Calculated results with some random noise added

When S replacing an O atom in monoclinic HfO2 (P21/c) is calculated with approximate HSE06, the ε(+4/+2) − E_V is 1.65 eV.
We ran approximate HSE06 on an O interstitial beside a Si vacancy in diamond cubic Si and found that its binding energy in the neutral charge state is 2.53 eV.
When the La_Al substitutional defect next to an interstitial Cu atom in alpha-Al2O3 (R-3c) is calculated with approximate HSE06 (remark: La_Al–Cu_i(+2) is lower with its parts further apart), the stabilization energy of the pair in La_Al(0) + Cu_i(+2) → La_Al–Cu_i(+2) is -0.12 eV.